Estimated by a model fitted to DFT

C49 ZrSi2(010)/cubic SrN2O6(100) interface | ML-predicted r2SCAN+rVV10 (remark: this method failed a lab check: work of separation) | W_sep 2.94 J/m2
3C-Ag(111)/rhombohedral NaNO3(0001) interface | ML-predicted r2SCAN+rVV10 (remark: this method failed a lab check: work of separation) | W_sep 0.39 J/m2
hexagonal Be(10-10)/GaSe(0001) [P63/mmc] interface | ML-predicted r2SCAN+rVV10 (remark: this method failed a lab check: work of separation) | W_sep 0.35 J/m2
cubic YPt3(100)/orthorhombic PtGeSe(010) interface | ML-predicted r2SCAN+rVV10 (remark: this method failed a lab check: work of separation) | W_sep 2.3 J/m2
cubic ZrB12(110)/tetragonal ZnP2(001) interface | ML-predicted r2SCAN+rVV10 (remark: this method failed a lab check: work of separation) | W_sep 1.82 J/m2
trigonal La2O3(0001)/tetragonal TeO2(110) interface | ML-predicted r2SCAN+rVV10 | W_sep 0.93 J/m2
orthorhombic Ru2Si(001)/orthorhombic InI(111) interface | ML-predicted r2SCAN+rVV10 (remark: this method failed a lab check: work of separation) | W_sep 1.32 J/m2
B1 ErAs(100)/orthorhombic IrSi(011) interface | ML-predicted r2SCAN+rVV10 | W_sep 1.77 J/m2
I4/mmm MoSi2(101) on Pnma BaBr2(101) | ML-predicted r2SCAN+rVV10 (remark: this method failed a lab check: work of separation) | W_sep 0.5 J/m2
tetragonal W2B(101)/orthorhombic MoGe2(100) interface | ML-predicted r2SCAN+rVV10 | W_sep 4.05 J/m2
MAX-phase V2GaC(0001)/tetragonal Sr2Nb5O9(001) interface | ML-predicted r2SCAN+rVV10 | W_sep 2.31 J/m2
hexagonal Dy(0001)/tetragonal NbAs(101) interface | ML-predicted r2SCAN+rVV10 | W_sep 3.62 J/m2
TaB(101)/Na(110) interface | ML-predicted r2SCAN+rVV10 (remark: this method has passed no lab check, and failed one on pairs that react) | W_sep 1.37 J/m2
cubic HfB12(110)/hexagonal ScB2(11-20) interface | ML-predicted r2SCAN+rVV10 | W_sep 4.66 J/m2
monoclinic NdPO4(010)/rhombohedral YOF(0001) interface | ML-predicted r2SCAN+rVV10 | W_sep 0.63 J/m2
tetragonal NbPd3(001)/face-centered cubic Rh(111) interface | ML-predicted r2SCAN+rVV10 | W_sep 5.42 J/m2